Surrogate-model predictions

* ferroelectric orthorhombic HfO2, complex of hafnium-site molybdenum and a vacancy on the oxygen sublattice (Mo_Hf–V_O): ML-predicted HSE06 E_bind (Fermi level at the host's own trapped hole's level, isolated defects minus complex) -0.33 eV
* wurtzite GaN, complex of nitrogen-site arsenic and nitrogen on the gallium site (As_N–N_Ga): surrogate HSE06 E_bind (As_N^{0} + N_Ga^{-} → (As_N–N_Ga)^{-}, isolated defects minus complex) 2.09 eV
* h-BN, complex of boron-site calcium and a vacancy on the nitrogen sublattice (Ca_B–V_N): ML-predicted HSE06 E_bind (Ca_B^{+} + V_N^{+} → (Ca_B–V_N)^{2+}, isolated defects minus complex) 2.93 eV
* α-quartz SiO2 (space group P3_221), complex of silicon-site carbon and silicon-site niobium (C_Si–Nb_Si): surrogate HSE06 E_bind (neutral pair from neutral constituents, isolated defects minus complex) 0.98 eV
* diamond-cubic Ge (space group Fd-3m), As on Ge's site next to Mg on Ge's site: ML-predicted HSE06 E_bind (neutral pair from neutral constituents, isolated defects minus complex) 1.77 eV
* beta-Si3N4 (space group P6_3/m), complex of silicon-site calcium and silicon-site zinc (Ca_Si–Zn_Si): surrogate HSE06 E_bind (Ca_Si^{+} + Zn_Si^{0} → (Ca_Si–Zn_Si)^{+}, isolated defects minus complex) 1.35 eV
* diamond cubic Si (space group Fd-3m), interstitial C next to interstitial Co: ML-estimated HSE06 E_bind (C_i^{0} + Co_i^{+} → (C_i–Co_i)^{+}, isolated defects minus complex) 0.99 eV
* 3C-SiC, complex of carbon-site sulfur and silicon-site titanium (S_C–Ti_Si): ML-estimated HSE06 E_bind (neutral pair from neutral constituents, isolated defects minus complex) 0.58 eV
* monoclinic ZrO2 (space group P21/c), Ba on Zr's site next to Lu on Zr's site: surrogate HSE06 E_bind (Ba_Zr^{2-} + Lu_Zr^{-} → (Ba_Zr–Lu_Zr)^{3-}, isolated defects minus complex) -0.25 eV
* θ-Al2O3 (space group C2/m), complex of oxygen-site carbon and iron in an interstitial position (C_O–Fe_i): ML-HSE06 E_bind (n-type limit, E_F = E_c, isolated defects minus complex) 0.76 eV
* 2H-AlN, complex of nitrogen-site chlorine and aluminum-site magnesium (Cl_N–Mg_Al): estimated HSE06 E_bind (Cl_N^{0} + Mg_Al^{-} → (Cl_N–Mg_Al)^{-}, isolated defects minus complex) 0.54 eV
* C-type Y2O3, complex of yttrium-site beryllium and vanadium in an interstitial position: ML-estimated HSE06 E_bind (Be_Y^{-} + vanadium_i^{+} → (Be_Y–vanadium_i)^{0}, isolated defects minus complex) 1.5 eV
* ordered Hf0.5Zr0.5O2 (space group Pc), complex of zirconium-site phosphorus and manganese in an interstitial position (P_Zr–Mn_i), ordered mixed crystal: ML-predicted HSE06 E_bind (E_F = E_v + E_g/2, isolated defects minus complex) 1.24 eV
* beta-Ga2O3 (space group C2/m), complex of gallium-site titanium and lithium in an interstitial position (Ti_Ga–Li_i): ML-estimated HSE06 E_bind (Ti_Ga^{+} + Li_i^{+} → (Ti_Ga–Li_i)^{2+}, isolated defects minus complex) -0.38 eV
* molybdenite (MoS2) (space group P6_3/mmc), complex of molybdenum-site hafnium and molybdenum-site zirconium (Hf_Mo–Zr_Mo): estimated HSE06 E_bind (Hf_Mo^{-} + Zr_Mo^{2-} → (Hf_Mo–Zr_Mo)^{3-}, isolated defects minus complex) -0.72 eV
* A-type La2O3, complex of lanthanum-site gallium and lanthanum-site magnesium (Ga_La–Mg_La): estimated HSE06 E_bind (Ga_La^{0} + Mg_La^{+} → (Ga_La–Mg_La)^{+}, isolated defects minus complex) 0.53 eV